Machine-learning estimates, not calculations

a film of cubic PrH$_2$(111) on tetragonal BiOI(001) was studied in ML-r2SCAN+rVV10 (remark: this method failed a lab check: work of separation), where its W$_{sep}$ equals 0.41 J/m2.
Within ML-r2SCAN+rVV10, a film of tetragonal SnO$_2$(101) on rhombohedral RbHoSe$_2$(10-14) is found to have a W$_{sep}$ of 0.95 J/m2.